About these data: all values are estimated by a machine-learned model of the named method and are neither calculated nor measured. Some random noise has been added.

This section concerns a single Mn interstitial adjacent to an extra S atom between lattice sites in SiGe, whose pair binding energy (energy of the isolated neutral defects minus that of the neutral pair) in ML-estimated HSE06 is about 1.10 eV.
The ML-estimated HSE06 result for the complex binding energy (sum of the two neutral formation energies minus that of the neutral pair) of P on the Ge sublattice and the Bi-on-Si substitution side by side in SiGe (F-43m) is 0.5 eV.
Applied to Si containing the Ru_i defect attached to a dopant-vacancy complex of composition As2V, ML-estimated HSE06 gives the interstitial trapping energy (energy before capture minus energy after, neutral charge states throughout) as 3.19 eV.
When the B3SeV cluster in Si is treated with ML-estimated HSE06, the total binding energy (fully separated minus clustered, neutral charge states throughout) is 4.72 eV.
